Estimates, from a fitted model

Each compound, then its ML-estimated refractive index
Rb2Mg2Te3O12: 1.77
Cs$_{3}$FeC$_{6}$N$_{6}$: 1.60
K3In2Ag3F12: 1.48
Rb$_{1.7}$Tl$_{0.3}$MoO$_{4}$: 1.71
K$_{3}$HoSe$_{3}$O$_{12}$: 1.60
CdCS3: 2.30
CsVSi$_{3}$O$_{8}$ (space group P$\bar{1}$): 1.63
O$_{0.03}$S$_{0.97}$: 2.10
SbV$_{4}$HS$_{12}$ (space group P$\bar{1}$): 2.88
ClKO$_{7}$Zr$_{2}$: 1.74
KSb$_{3}$F$_{10}$: 1.55
CaMn$_{2}$I$_{4}$: 2.13
PInO$_{3}$: 1.83
AsH$_{4}$VO$_{3}$ (space group Pbcm): 1.95
LaGa$_{3}$O$_{6}$: 1.92
Rb2SnF6: 1.42